Surrogate-model predictions for known or invented materials:

Formula & Symmetry & Case & Functional & Result \\
\hline
Ba$_2$TmInTe$_5$ (barium thulium indium telluride) & Cmc2$_1$ & (0 0 1) slab & ML-r2SCAN+rVV10 & mean tensile surface stress (τ$_{11}$ + τ$_{22}$)/2 0.19 N/m \\
SiAs4S8 & F-43m & - & ML-DFT-r2SCAN & refractive index 3.16 \\
Tl2Se & R3 & - & ML-r2SCAN+rVV10 & m* of holes parallel to the (001) plane 0.68 mₑ \\
intermetallic Hf$_2$Zr$_3$Zn & P4/mmm & - & ML-DFT-r2SCAN & C66 33.7 GPa \\
AuZnSiP$_3$ & Cm & - & ML-DFT-r2SCAN & zero-point energy correction 46.4 meV per atom \\
Ti2Al2Ba & P4/mbm & - & ML-DFT-r2SCAN & volume-normalised absorption cross-section of a small spherical particle in water over 400–700 nm 16.8 μm²/μm³ \\
Ca$_6$RuSb$_2$ (calcium ruthenium antimonide) & I-4 & - & ML-r2SCAN+rVV10 & C13 23 GPa \\
TlCuTe$_2$ (thallium copper telluride) & Pmmn & - & ML-DFT-r2SCAN & reflectance (λ = 633 nm) 41.7 % \\
Lu$_2$Mo$_4$O$_{15}$ (lutetium molybdenum oxide) & P-1 & - & ML-r2SCAN+U shifted to the HSE06 gap & Δn(589 nm) 0.062 \\
K$_3$Mg$_2$F$_7$ (potassium magnesium fluoride) & I4/mmm & evaluated at temperature T = 300 K & ML-r2SCAN+U & v$_{median}$ of heat-carrying phonons 2.98 km s⁻¹ \\
BaAcBS$_4$ & P2$_1$/m & (1 0 -1) slab & ML-DFT-r2SCAN & mean tensile surface stress (τ$_{11}$ + τ$_{22}$)/2 0.35 N/m \\
Ni$_2$Ag$_7$Au$_8$Se$_7$ (nickel silver gold selenide) & P4mm & - & ML-DFT-r2SCAN & highest plasma frequency ω$_p$ in any direction 2.82 eV \\
CaPtAg & Cmcm & - & ML-DFT-r2SCAN & imaginary dielectric function ε$_2$ (interband only) at 1 eV 20.6 \\
PbScO2 & Fd-3m & - & ML-DFT-r2SCAN & elastic modulus (E) 96 GPa \\
Ra$_3$Sr$_2$CaO$_6$ (radium strontium calcium oxide) & C2/m & evaluated at temperature T = 300 K & ML-DFT-r2SCAN & κ$_L$ at 100 nm grain size 1.46 W/m·K \\
Mn$_2$TiV$_3$(PO$_4$)$_6$ & P1 & - & ML-r2SCAN+U & largest on-site spin moment (sphere-integrated) 4.35 Bohr magnetons \\